Approximate values from a learned model

Task: estimate the ML-r²SCANh result for NdMoN3 [R3c].
Answer: formation energy per atom -1.03 eV per atom

Q: What does ML-r²SCAN+rVV10 give for Sr-Se-Hf glass (28 at.% Se and 26 at.% Hf, balance Sr) (remark: a learned potential made the glass)?
A: The elastic modulus is 33.2 GPa.

Task: estimate the ML-r²SCAN+rVV10 result for yttrium tantalum oxide glass (Y0.72Ta0.28O1.78) (remark: a learned potential made the glass).
Answer: formation energy -3.65 eV per atom

Q: What does ML-r²SCAN with HSE06 band edges give for Zn_As in trigonal CdZn2As2 [P-3m1] (remark: further charges may be stable)?
A: The trap level Et − Ev (+1/0) is 0.36 eV.

Q: What does ML-r²SCAN+rVV10 give for Na2MgSn2Se6 [C2/m]?
A: The hole effective mass mh* is 0.86 m_e.

Q: What does ML-r²SCAN+rVV10 give for W(110) on OsO2(101) (rutile structure) (remark: this method failed a lab check)?
A: The ideal work of separation is 4.24 J/m².

Q: What does ML-r2SCAN give for the interchange of one Bi atom and one W atom in orthorhombic Bi2W2S9 [Pbcn] (charge: 0)?
A: The total energy change on exchanging the positions of two nearby atoms is 2.65 eV.

Q: What does ML-r²SCAN+rVV10 with HSE06 band edges give for the cubic PbS(100)/orthorhombic TaVO5(100) interface?
A: The VBM of PbS relative to TaVO5 is 3.56 eV.

Q: What does an ML model of a dielectric-dependent hybrid + spin-orbit coupling give for the AgTaO3/PbTiO3 heterojunction, coherently strained to (001)-oriented KTaO3 (remark: this method failed a lab check)?
A: The VBM of AgTaO3 relative to PbTiO3 is -0.55 eV.

Q: What does ML-HSE06 give for rhombohedral BaCN2?
A: The high-frequency relative permittivity is 3.03.

Q: What does ML-r2SCAN give for the interchange of one Ni atom and one Pt atom in cubic Ni7Pt [Fm-3m] (charge: 0)?
A: The total energy change on exchanging the positions of two nearby atoms is -0.06 eV.

Task: estimate the ML-r2SCAN result for Na8As2Te [Immm].
Answer: formation energy per atom -0.69 eV per atom

Q: What does ML-r²SCAN and PBEsol+U give for monoclinic Sc18Fe3Ge6B2S44 [Cm]?
A: The static dielectric constant κ is 16.1.

Task: estimate the ML-HSE06 result for orthorhombic KCu2VS4 [Ama2].
Answer: predicted band gap Eg 2.11 eV

Task: estimate the ML-HSE06 result for K2BeGeS4 [I-42m].
Answer: predicted band gap Eg 3.60 eV

Q: What does ML-r2SCAN give for glassy Co-Zr-B (30 at.% Zr and 6 at.% B, balance Co) (remark: a learned potential made the glass; the modulus is about 15% above a fully relaxed glass's)?
A: The elastic modulus is 120 GPa.